Estimated by a model fitted to DFT

According to ML-estimated r²SCAN+rVV10, tetragonal Hf2Si(001) grown on fcc Ni(111) has a work of separation W_sep of 4.7 J/m2.
According to ML-estimated r²SCAN+rVV10, Fm-3m YB12(110) on P21/m HfSe3(001) (remark: this method failed a lab check: work of separation) has a work of separation W_sep of 1.3 J/m2.
At the ML-estimated r²SCAN+rVV10 level, zinc-blende AlSb(110) grown on cubic HfO2(110) shows a work of separation W_sep of 1.3 J/m2.
According to ML-estimated r²SCAN+rVV10, orthorhombic CaSO4(100) grown on tetragonal ZnF2(100) has a work of separation W_sep of 0.5 J/m2.